Surrogate-model predictions

## PaAs$_2$(001) [P4/nmm] covered by Ru$_5$Si$_3$(010) [Pbam]
ML-r2SCAN+rVV10 results
separation work: 2.94 J m-2

## SnSe(100) [Pnma] covered by CuGaS$_2$(110) [I$\bar{4}$2d]
ML-r2SCAN+rVV10 results
separation work: 0.34 J m-2

## Cu$_2$SnS$_3$(010) [Cc] covered by BaF$_2$(110) [Fm$\bar{3}$m]
ML-r2SCAN+rVV10 results
separation work: 0.61 J m-2

## NbSe$_2$(0001) [P6$_3$/mmc] covered by Ta(111) [Im$\bar{3}$m]
ML-r2SCAN+rVV10 results
separation work: 2.55 J m-2

## Al(001) in contact with rutile-type TiO$_2$(100)
ML-r2SCAN+rVV10 results
remark: this method failed a lab check: a work of adhesion's change between two substrates
ideal work of separation (W$_{sep}$): 1.19 J m-2

## CuAl$_2$(110) [I4/mcm] covered by CoGe(110) [C2/m]
ML-r2SCAN+rVV10 results
separation work: 3.31 J m-2

## Sb(0001) [R$\bar{3}$m] covered by Dy(0001) [P6$_3$/mmc]
ML-r2SCAN+rVV10 results
separation work: 1.52 J m-2

## P63/mmc PdTe(10-11) on P-3m1 La2O2S(0001)
ML-r2SCAN+rVV10 results
remark: this method failed a lab check: work of separation
separation work: 0.65 J m-2

## Sr$_2$NI(10$\bar{1}$1) [R$\bar{3}$m] covered by BiOCl(001) [P4/nmm]
ML-r2SCAN+rVV10 results
separation work: 0.33 J m-2

## MnPt(110) [P4/mmm] covered by Co$_2$Si(101) [Pnma]
ML-r2SCAN+rVV10 results
separation work: 4.11 J m-2

## Ta$_4$N$_5$(001) [I4/m] covered by TaS$_3$(10$\bar{2}$) [P2$_1$/m]
ML-r2SCAN+rVV10 results
separation work: 0.94 J m-2

## SrCu$_2$O$_2$(100) [I4$_1$/amd] covered by Pd$_2$B(101) [Pnnm]
ML-r2SCAN+rVV10 results
remark: this method failed a lab check: work of separation
separation work: 1.71 J m-2

## TiAl(101) [P4/mmm] covered by Sb(01$\bar{1}$5) [R$\bar{3}$m]
ML-r2SCAN+rVV10 results
separation work: 1.73 J m-2

## Ni$_2$B(101) [I4/mcm] covered by Cu$_6$Sn$_5$(100) [C2/c]
ML-r2SCAN+rVV10 results
separation work: 2.88 J m-2

## Cu(001) in contact with Al-terminated Ti$_2$AlC(0001)
ML-r2SCAN+rVV10 results
remark: this method has passed no lab check, and failed one on pairs that react
ideal work of separation (W$_{sep}$): 3.36 J m-2

## CaBr$_2$(100) [Pnnm] covered by PtSi(101) [Pnma]
ML-r2SCAN+rVV10 results
remark: this method failed a lab check: work of separation
separation work: 0.46 J m-2

## BN(0001) [P6$_3$/mmc] covered by TiB$_2$(0001) [P6/mmm]
ML-r2SCAN+rVV10 results
remark: this method failed a lab check: work of separation
separation work: 1.2 J m-2

## Ag(111) in contact with V$_2$C(110)
ML-r2SCAN+rVV10 results
remark: this method has passed no lab check, and failed one on pairs that react
ideal work of separation (W$_{sep}$): 2.53 J m-2

## Pm-3m ErMg(110) on Pnma SrTa2O6(001)
ML-r2SCAN+rVV10 results
remark: this method failed a lab check: work of separation
separation work: 1.97 J m-2

## V(110) in contact with MgB$_2$(10$\bar{1}$1)
ML-r2SCAN+rVV10 results
remark: this method has passed no lab check, and failed one on pairs that react
ideal work of separation (W$_{sep}$): 4.37 J m-2

## BeTe(110) [F$\bar{4}$3m] covered by RbCl(110) [Fm$\bar{3}$m]
ML-r2SCAN+rVV10 results
separation work: 0.19 J m-2

## SrCl$_2$(111) [Fm$\bar{3}$m] covered by GeO$_2$(10$\bar{1}$1) [P3$_1$21]
ML-r2SCAN+rVV10 results
separation work: 0.75 J m-2

## Ti$_5$Se$_4$(100) [I4/m] covered by LaMg$_2$(110) [Fd$\bar{3}$m]
ML-r2SCAN+rVV10 results
separation work: 1.16 J m-2

## Fm-3m LaTe(100) on I4/mmm In(110)
ML-r2SCAN+rVV10 results
separation work: 1.27 J m-2

## AlP(110) [F$\bar{4}$3m] covered by AuZn(111) [Pm$\bar{3}$m]
ML-r2SCAN+rVV10 results
remark: this method failed a lab check: work of separation
separation work: 1.45 J m-2

## Si$_3$N$_4$(11$\bar{2}$0) [P6$_3$/m] covered by MgGeAs$_2$(110) [I$\bar{4}$2d]
ML-r2SCAN+rVV10 results
separation work: 1.82 J m-2

## Pm-3m ZrIr3(111) on P63/mmc MoS2(0001)
ML-r2SCAN+rVV10 results
remark: this method failed a lab check: work of separation
separation work: 1.86 J m-2

## CuAlSe$_2$(101) [I$\bar{4}$2d] covered by InGaO$_3$(11$\bar{2}$0) [P6$_3$/mmc]
ML-r2SCAN+rVV10 results
separation work: 1.42 J m-2

## BaNb$_7$O$_9$(001) [P4/mmm] covered by Ni$_3$Sn$_4$(001) [C2/m]
ML-r2SCAN+rVV10 results
separation work: 1.02 J m-2

## Nb(110) in contact with rutile-type GeO$_2$(101)
ML-r2SCAN+rVV10 results
remark: this method failed a lab check: a work of adhesion's change between two substrates
ideal work of separation (W$_{sep}$): 4.52 J m-2

## TaAs(001) [I4$_1$md] covered by Pt(111) [Fm$\bar{3}$m]
ML-r2SCAN+rVV10 results
separation work: 5.87 J m-2

## Im-3m Na(100) on I4/mmm K2HgO2(001)
ML-r2SCAN+rVV10 results
remark: this method failed a lab check: work of separation
separation work: 0.44 J m-2